Properties predicted by machine learning for possibly hypothetical materials (not simulated directly).

[ML-DFT-r2SCAN] (110) orthorhombic Tl6Sb3Te2S surface (space group No. 69): adsorption energy of OOH calculated with the r²SCAN functional = 3.8 eV
[ML-r²SCAN with hybrid band edges] amorphous Tb0.9Ta0.1O1.37N0.15 on 4H-SiC (remark: a learned potential made the glass; this method failed a lab check; 4f levels left out): conduction band offset (CBO, Tb0.9Ta0.1O1.37N0.15 relative to 4H-SiC) = 0.0 eV
[ML-r²SCAN+rVV10] Pd(110)/ML PdSe2 contact: unrelaxed interfacial cleavage energy = 1.9 J/m2
[ML-DFT-HSE06] rhombohedral NaSbS2 (space group No. 146), V(Sb) (remark: further charges may be stable): (0/1−) CTL above the VBM = 0.7 eV